Estimated by a model fitted to DFT

surrogate HSE06 gives a nearest-neighbor pair of substitutional Y on the B sublattice and an Ag_B substitution in BN (F-43m) (remark: shallow levels aren't counted) a +1/0 level relative to the VBM of 0.5 eV.

ML-predicted HSE06 gives B on C's site next to Mo on C's site in C (Fd-3m) a charge-neutral pair binding energy of 4.86 eV.